TaSnO₃(011̄2) surface (space group R3̄), from the bulk band edges
functional: ML-HSE06
ionisation energy: 4.48 eV

Mg₀.₆Lu₀.₄O₁.₀₃N₀.₁₁/4H-SiC interface
functional: ML-r2SCAN with hybrid band edges
remark: a learned potential made the glass; this method failed a lab check
electron injection barrier: -0.23 eV